Estimated by a model fitted to DFT

estimated HSE06 hybrid DFT predicts that a defect pair of Na at an interstitial site and N at an interstitial site (Na(i)–N(i)) in diamond cubic Si in Fd-3m, No. 227 (remark: shallow levels aren't counted) has a transition level above valence band (+1/0) of 0.26 eV.

ML-HSE06 hybrid DFT predicts that a defect pair of Si on the O site and Fe on the Hf site (SiO–FeHf) in monoclinic HfO2 in P21/c, No. 14 (remark: shallow levels aren't counted) has a transition level above valence band (+4/+2) of 2.23 eV.